(110)-oriented SbF$_{3}$ surface in Cm, No. 8 / ML-r²SCAN+rVV10 / ionisation energy 7.89 eV
(101)-oriented SrLa$_{2}$Co$_{2}$SnHg$_{2}$ surface in P1, No. 1 / ML-r2SCAN / surface formation energy 0.76 J/m²
GaHS in C2/m / ML-r²SCAN+rVV10 / m$_{e}$* 0.47 mₑ
Ra$_{3}$Ca$_{3}$Al$_{2}$N$_{6}$ in P$\bar{4}$m2, No. 115 / ML-HSE06 / clamped-ion dielectric permittivity ε(∞) 5.60
VNi$_{2}$Ga/AlGaN$_{2}$(000$\bar{1}$) contact / ML-r²SCAN with HSE06 band edges (remark: this method failed a lab check) / barrier height Φ$_{Bn}$ 2.05 eV
R-3m KTbS2(10-14) on Cmcm ZrSi(001) / ML-r²SCAN+rVV10 (remark: this method failed a lab check) / work per unit area to separate the interface into two free surfaces 1.02 J/m²
hexagonal PtSb(10$\bar{1}$0)/trigonal SrMg$_{2}$Sb$_{2}$(10$\bar{1}$1) Schottky contact / ML-r²SCAN+rVV10 with HSE06 band edges (remark: this method failed a lab check) / barrier height Φ$_{Bn}$ 1.02 eV
KInO2 in R-3m, (10-14) surface / an ML model of the study of adsorption in HSE06 (starting from r²SCAN's structures) / CO adsorption energy (HSE06) -0.55 eV
(1$\bar{1}$0)-oriented Pb$_{3}$(BO$_{3}$)$_{2}$ surface in P$\bar{1}$, No. 2, from the bulk band edges / ML-HSE06 / ionisation energy 5.75 eV
CaLa2Zn2O6 in I4/mmm, Ca and La on each other's sites, charge: 0 / ML-r2SCAN / formation energy of a pair of neighbouring anti-site defects 0.46 eV
USc3K3S8 in R-3m / ML-r²SCAN+rVV10 / m$_{e}$* 3.9 mₑ
(041)-oriented La$_{7}$AsS$_{5}$ surface in Cmcm, No. 63 / ML-r²SCAN+rVV10 / work function 2.75 eV
amorphous Al$_{0.76}$Lu$_{0.24}$O$_{1.19}$N$_{0.21}$ / ML-r2SCAN (remark: a learned potential made the glass) / static dielectric constant 10.6
AgNb$_{2}$F$_{11}$ in Ibam, No. 72 / ML-r2SCAN (remark: without LO-TO splitting) / highest phonon wavenumber at q = 0 (without LO–TO splitting) 719 cm^-1
P63/mmc Cr2AlC(0001) on Im-3m W(110) / ML-r²SCAN+rVV10 (remark: this method failed a lab check) / work per unit area to separate the interface into two free surfaces 6.03 J/m²
Cu$_{2}$Pa$_{4}$O$_{11}$ in C2/c, No. 15 / ML-r²SCAN+U / predicted energy gap 2.14 eV
ErLa3O6 in R-3, (21-34) slab / ML-r2SCAN (remark: 4f levels left out) / ionisation energy 4.14 eV
Sc7Si9O24 in P1 / ML-r²SCAN+U / hole mass 5.5 mₑ
LiLuNiBAs$_{2}$ in P$\bar{1}$, No. 2 / ML-r²SCAN, quasi-harmonic to first order / average linear CTE at 300 K (r2SCAN) 13.5 ppm/K
α-Ga(001) on cubic GaSb(110) / ML-r²SCAN+rVV10 (remark: this method failed a lab check) / work per unit area to separate the interface into two free surfaces 0.89 J/m²
Na2PdF6 in P42/mnm, at 300 K / ML-r2SCAN / k$_{L}$ (no isotope scattering) 1.98 W/m-K
Y$_{2}$In/InGaP$_{2}$(001) contact / ML-r2SCAN / interfacial energy -1.82 J/m²
(001)-oriented Re$_{2}$N surface in I4$_{1}$/amd, No. 141 / ML-r2SCAN / energy of nitrogen adsorption with the regularized-restored SCAN (r²SCAN) functional -0.71 eV
Ge/a-La$_{0.8}$Al$_{0.2}$O$_{1.29}$N$_{0.14}$ interface / ML-r²SCAN with hybrid band edges (remark: a learned potential made the glass; this method failed a lab check) / conduction-edge offset (barrier for electrons) 2.39 eV
amorphous SiO2/HfO2 with an oxide layer of 75% Be and 25% Sn / ML-r2SCAN (remark: a learned potential made the glass; this method failed a lab check; the HfO2 is largely crystalline) / shift in threshold voltage 0.064 V
amorphous Sc$_{0.31}$Si$_{0.28}$Al$_{0.26}$Y$_{0.15}$O$_{1.09}$N$_{0.36}$ / ML-r2SCAN (remark: a learned potential made the glass) / energy of formation -2.83 eV per atom
amorphous SiO$_{2}$-B$_{2}$O$_{3}$-Li$_{2}$O (molar ratio 73.4:17.1:9.5) / ML-r²SCAN+rVV10 (remark: a learned potential made the glass) / formation energy E$_{f}$ -2.81 eV per atom
(001)-oriented Na$_{3}$AgTa$_{4}$O$_{12}$ surface in P4$_{2}$/nmc, No. 137 / ML-r2SCAN / ionisation energy 5.20 eV
Ti$_{3}$ScN$_{4}$ in Pm$\bar{3}$m, No. 221, neutral missing titanium atom (v$_\text{Ti}$), titanium-rich environment / ML-r2SCAN / formation energy 3.21 eV
MgZnTeS in R3m, No. 160, neutral missing tellurium atom (v$_\text{Te}$), tellurium-rich environment / ML-r2SCAN / formation energy 3.29 eV
RhTe/Ge(111) contact / ML-r²SCAN with HSE06 band edges (remark: this method failed a lab check) / barrier height Φ$_{Bn}$ 0.61 eV
V$_{3}$W$_{3}$Cr$_{2}$ in Immm, No. 71 / ML-r2SCAN / predicted energy gap 0.00 eV